# Learned estimates of DFT results (not calculations)

With ML-r²SCAN with HSE06 band edges, we obtain for Na vacancy in NaAg4AsS4 (P21) (remark: further charges may be stable) a charge-state transition level (−/0) referenced to the VBM of 0.08 eV.
Calculations on a vacancy on the fluorine sublattice in KF₂ (Fm-3m) with ML-DD-RSH-CAM (remark: further charges may be stable) yield a charge-state transition level (−/0) referenced to the VBM of 6.92 eV.
Calculations on oxygen-site nitrogen in barium zinc oxide (P3₁21) with ML-HSE06 (remark: further charges may be stable) yield a charge-state transition level (−/0) referenced to the VBM of 2.14 eV.
Calculations on interstitial As in GaAlAs2 (I-42d) with ML-r²SCAN+rVV10 with HSE06 band edges (remark: further charges may be stable) yield a charge-state transition level (−/0) referenced to the VBM of 1.06 eV.
With ML-r²SCAN with HSE06 band edges, we obtain for a praseodymium interstitial in Pr₂(HGeO₃)₃·H₂O (P2₁/c) (remark: further charges may be stable; 4f levels left out) a charge-state transition level (−/0) referenced to the VBM of 3.94 eV.
Calculations on a copper-on-barium antisite defect in BaCuScS₃ (Cmcm) with ML-HSE06 (remark: further charges may be stable) yield a charge-state transition level (−/0) referenced to the VBM of 0.00 eV.
Calculations on aluminum-site magnesium in zinc-blende aluminium nitride with ML-HSE06 (remark: further charges may be stable) yield a charge-state transition level (−/0) referenced to the VBM of 0.84 eV.
With ML-r²SCAN with HSE06 band edges, we obtain for Ga on Ge's site in BaAl2Ge2O8 (C2/c) (remark: further charges may be stable) a charge-state transition level (−/0) referenced to the VBM of 2.13 eV.
Calculations on a vacancy on the oxygen sublattice in RaSb₂O₆ (P-31m) with ML-HSE06 (remark: further charges may be stable) yield a charge-state transition level (−/0) referenced to the VBM of 4.42 eV.
With ML-r²SCAN with HSE06 band edges, we obtain for sulfur-site arsenic in NbIrS (P2₁3) (remark: further charges may be stable) a charge-state transition level (−/0) referenced to the VBM of 0.01 eV.
Calculations on nitrogen-site sulfur in zinc silicon nitride (Pna2₁) with ML-r²SCAN with HSE06 band edges (remark: further charges may be stable) yield a charge-state transition level (−/0) referenced to the VBM of 4.68 eV.
Calculations on niobium-site manganese in Sr₄Nb₂O₉ (P6₃/m) with ML-HSE06 (remark: further charges may be stable) yield a charge-state transition level (−/0) referenced to the VBM of 1.32 eV.
With ML-r²SCAN+rVV10 with HSE06 band edges, we obtain for S on As's site in Sc3AsSe6 (P-1) (remark: further charges may be stable) a charge-state transition level (−/0) referenced to the VBM of 0.62 eV.
Calculations on N on O's site in RaZn3O4 (P2/c) with ML-HSE06 (remark: further charges may be stable) yield a charge-state transition level (−/0) referenced to the VBM of 1.48 eV.
With ML-r²SCAN+rVV10 with HSE06 band edges, we obtain for tellurium-site nitrogen in magnesium ditelluride (Pa-3) (remark: further charges may be stable) a charge-state transition level (−/0) referenced to the VBM of 0.05 eV.
With ML-r²SCAN with HSE06 band edges, we obtain for Pb on Bi's site in Zr2Pt2GaBi (I-42d) (remark: further charges may be stable) a charge-state transition level (−/0) referenced to the VBM of 0.01 eV.